Sc5Au (space group P4/mmm, #123); ML-r2SCAN; smallest principal value of unscreened ħω_p: 1.6 eV